Estimates, from a fitted model

For each compound: ML-estimated highest phonon frequency [cm⁻¹]; ML-estimated melting point T_m [K]; ML-estimated bulk modulus B [GPa]
Lu0.55Ca0.45MnO3 | 699 1976 179
AlY2LaO6 | 733 2281 149
Gd2SiSO4 | 918 1972 118
Eu0.001Y1.1Ta0.899O4 | 820 2316 165
AlMgLiF6 | 663 1171 83
RbP3 | 610 789 12.9
Ba3MgNb2O8.91S0.09 | 796 2107 136
MnCr1.95Fe0.05O4 | 667 2293 195
Nd3SiBr3 (space group I4132) | 268 1421 42.7
LiBr0.25Cl0.75 | 231 841 31.9
C4H5NaO14Rb2Sr2 | 2543 902 35.8
LiOC0.99Pt0.01N | 2270 729 23.5
InCoN2 | 710 1545 158
ZnMnTaRbO6 | 842 1561 103
Sr2P3I13 | 312 570 12.9
CoH4Sn2Cl2O4 | 2482 651 27.3
Ta2BaH2O7 | 2008 1400 89
In2Ge4O11 | 919 1621 122
WPb3Mg2Se2O14 | 958 1125 59
WC6O6 | 2169 710 18.6
CoSrO2 | 619 1821 97
ZnCa2O2F2 | 602 1698 100
MnIrO4 | 756 1728 268
Sr8Rb3In2I3O23 | 735 1635 93